Predictions of a model fitted to DFT for materials that may not exist.

ML-DFT (r2SCAN) run on ScSi2Ni6GePd2 (space group P3) finished: resistivity times mean free path along best axis = 15 ×10⁻¹⁶ Ω m²
ML-DFT (r2SCAN) run on ScRh4Sn6 (space group I-42m) finished: resistivity times mean free path along best axis = 21 ×10⁻¹⁶ Ω m²
ML-DFT (r2SCAN) run on Pt3Au2Sn8 (space group Cmmm) finished: resistivity times mean free path along best axis = 15 ×10⁻¹⁶ Ω m²
ML-DFT (r2SCAN) run on Hf4AuGeC2 (space group P-6m2) finished: resistivity times mean free path along best axis = 13 ×10⁻¹⁶ Ω m²
ML-DFT (r2SCAN) run on Mg30Al3Zn5Sn2 (space group P4/mmm) finished: resistivity times mean free path along best axis = 13 ×10⁻¹⁶ Ω m²
ML-DFT (r2SCAN) run on Ni3InSnS2 (space group R-3m) finished: resistivity times mean free path along best axis = 16 ×10⁻¹⁶ Ω m²
ML-DFT (r2SCAN) run on Mn2CrBi2PRh3 (space group Pnma) finished: resistivity times mean free path along best axis = 21 ×10⁻¹⁶ Ω m²
ML-DFT (r2SCAN) run on IrIn3 (space group P63/mmc) finished: resistivity times mean free path along best axis = 18 ×10⁻¹⁶ Ω m²
ML-DFT (r2SCAN) run on LaHo3InNi (space group P-42m) finished: resistivity times mean free path along best axis = 21 ×10⁻¹⁶ Ω m²
ML-DFT (r2SCAN) run on Ta3RuRh2 (space group P4/mmm) finished: resistivity times mean free path along best axis = 6.5 ×10⁻¹⁶ Ω m²
ML-DFT (r2SCAN) run on Sc6IrAg5 (space group Immm) finished: resistivity times mean free path along best axis = 11 ×10⁻¹⁶ Ω m²
ML-DFT (r2SCAN) run on LaPdAl5 (space group P4/mmm) finished: resistivity times mean free path along best axis = 13 ×10⁻¹⁶ Ω m²
ML-r2SCAN+rVV10 run on CoYTe2 (space group Amm2) finished: resistivity times mean free path along best axis = 38 ×10⁻¹⁶ Ω m²
ML-r2SCAN+rVV10 run on ZrTi2S5 (space group P4/nmm) finished: resistivity times mean free path along best axis = 20 ×10⁻¹⁶ Ω m²
ML-DFT (r2SCAN) run on Sr2Ni3CoAs4 (space group P-4m2) finished: resistivity times mean free path along best axis = 16 ×10⁻¹⁶ Ω m²
ML-DFT (r2SCAN) run on Be2Rh3Ir3 (space group Pmmm) finished: resistivity times mean free path along best axis = 5.8 ×10⁻¹⁶ Ω m²
ML-r2SCAN+rVV10 run on Dy4CuTe2Se (space group P2/m) finished: resistivity times mean free path along best axis = 22 ×10⁻¹⁶ Ω m²
ML-DFT (r2SCAN) run on Sr3Ag4Zn2 (space group C2/m) finished: resistivity times mean free path along best axis = 14 ×10⁻¹⁶ Ω m²
ML-r2SCAN+rVV10 run on SrCa2GaN (space group P4/mmm) finished: resistivity times mean free path along best axis = 24 ×10⁻¹⁶ Ω m²
ML-DFT (r2SCAN) run on Ta4Ti4Ge2AuS3 (space group P4mm) finished: resistivity times mean free path along best axis = 16 ×10⁻¹⁶ Ω m²
ML-DFT (r2SCAN) run on Ti2GaGe2Ru2W3 (space group Pmm2) finished: resistivity times mean free path along best axis = 13 ×10⁻¹⁶ Ω m²
ML-r2SCAN+rVV10 run on BaCrInSe3 (space group Cmcm) finished: resistivity times mean free path along best axis = 65 ×10⁻¹⁶ Ω m²
ML-DFT (r2SCAN) run on Sr2Pt3Ga4Mg (space group P-4m2) finished: resistivity times mean free path along best axis = 10 ×10⁻¹⁶ Ω m²
ML-DFT (r2SCAN) run on LaIn3Cu2Au2 (space group P1) finished: resistivity times mean free path along best axis = 14 ×10⁻¹⁶ Ω m²
ML-DFT (r2SCAN) run on HfNi2Bi2 (space group P4/nmm) finished: resistivity times mean free path along best axis = 15 ×10⁻¹⁶ Ω m²
ML-DFT (r2SCAN) run on TiTaIn6 (space group P4/mmm) finished: resistivity times mean free path along best axis = 27 ×10⁻¹⁶ Ω m²
ML-DFT (r2SCAN) run on Pa2Ni8Rh (space group C2/m) finished: resistivity times mean free path along best axis = 17 ×10⁻¹⁶ Ω m²
ML-DFT (r2SCAN) run on Ti4YMn (space group Cmmm) finished: resistivity times mean free path along best axis = 14 ×10⁻¹⁶ Ω m²
ML-DFT (r2SCAN) run on Ga7NiAgSbRu7 (space group P-6m2) finished: resistivity times mean free path along best axis = 11 ×10⁻¹⁶ Ω m²
ML-DFT (r2SCAN) run on La2Pd4Zn5 (space group Fmmm) finished: resistivity times mean free path along best axis = 16 ×10⁻¹⁶ Ω m²
ML-DFT (r2SCAN) run on CaYZnGa2 (space group P4/mmm) finished: resistivity times mean free path along best axis = 15 ×10⁻¹⁶ Ω m²
ML-DFT (r2SCAN) run on SrPdSn (space group C2/m) finished: resistivity times mean free path along best axis = 16 ×10⁻¹⁶ Ω m²